Machine-learned estimates follow: all values approximate what the named method would give, and none is a calculation or measurement. Some random noise has been added.

In this work, the segregation energy (dopant energy at the best interface site minus that inside the semiconductor) for a single vanadium interstitial at the interface between VPt2 and Si(110) (remark: an idealized interface) at the estimated r2SCAN level is -1.6 eV.
Q: What is the estimated HSE06 defect-defect binding energy for a pair of adjacent defects in fluorite CaF2 comprising the Bi_F substitutional defect and As at a site normally held by F (remark: all defects neutral)? A: 3.0 eV.
Entry for the W interstitial at the interface of Si(001) with an overlayer of amorphous Sc0.6La0.4O1.5 (remark: an idealized interface; a learned potential made the glass): estimated r2SCAN segregation energy (minimum dopant energy over interface sites minus its energy within the semiconductor) = about -1.0 eV.
With estimated HSE06, the binding energy (cost of moving the two defects far apart, all species neutral) for one As atom in place of a host Si atom as a nearest neighbour of N occupying one Ge site in SiGe is 1.8 eV.
The value we adopt for the estimated HSE06 neutral-state binding energy of a single Bi atom replacing O in the first coordination shell of P at a site normally held by O in litharge-type SnO is 0.61 eV.
System: one Zn atom in an interstitial position trapped by a vacancy decorated with three In on adjacent substitutional sites in germanium (remark: all defects neutral); functional: estimated HSE06; interstitial-to-cluster binding energy: 2.1 eV.
According to estimated r2SCAN+rVV10, the work of separation for the Pt(001)/RuO2(100) (rutile structure) boundary decorated with F at a coverage of 0.82 ML (remark: this method has passed no lab check, and failed one on pairs that react) equals 1.9 J/m².
If you need the relaxed separation work for an overlayer of Al3Sc(111) on B-ended VB2(0001) (aluminium diboride structure) with a sheet density of 7.8e14 N atoms per cm² at the buried interface (remark: this method has passed no lab check, and failed one on pairs that react), estimated r2SCAN+rVV10 gives 1.77 J/m2.
With estimated r2SCAN, the interfacial work of separation (both surfaces relaxed, impurity retained by the one that binds it more strongly) for a layer of Au(111) on a substrate of RuO2(100) (rutile structure) with 9.3e14 atoms/cm² of H sandwiched between them (remark: not checked against measurements) is 0.0 J/m2.
The predicted interfacial segregation energy (energy at the preferred interface site, taking the semiconductor interior as zero) for S at a site normally held by Si at an interface site in the NbRh3/Si(001) stack (remark: an idealized interface), using estimated r2SCAN, is about -2.3 eV.
Note that the estimated r2SCAN impurity-modified work of separation for the Ru(0001)/Zr-ended CaZrO3(010) (orthorhombic perovskite structure) interface with F impurities at 9.4e14 cm⁻² (remark: not checked against measurements) is 1.2 J/m2.
In the case of the first-neighbour pair formed by Pd on the Si sublattice and Fe substituting for Si in SiGe, ordered as zinc blende (the real alloy is random), the pair dissociation energy (energy needed to split the neutral pair into isolated neutral defects) from estimated HSE06 is 0.2 eV.
For reference, the estimated HSE06 neutral-pair binding energy (positive when the pair is more stable than its separate neutral parts) for the first-neighbour pair formed by Mo occupying one Cd site and a single Zn interstitial in zinc-blende CdTe is about 1.01 eV.
